Estimates for ideal, clean interfaces

1. Ir2Si(100) (Pnma) on a HfO2(100) (P42/nmc) substrate: ML-estimated r2SCAN+rVV10 (remark: this method failed a lab check: work of separation) work of separation 1.97 J/m²
2. Nb(110) on LiNbO3(11−20) (lithium niobate structure): ML-estimated r2SCAN+rVV10 (remark: this method failed a lab check: a work of adhesion's change between two substrates) work of separation 2.47 J/m²
3. SrO(001)–V(110) interface: ML-estimated r2SCAN+rVV10 (remark: this method failed a lab check: a work of adhesion's change between two substrates) work of separation 1.3 J/m²
4. LaScO3(001)–Fe(110) interface: ML-estimated r2SCAN+rVV10 (remark: this method failed a lab check: a work of adhesion's change between two substrates) work of separation 1.75 J/m²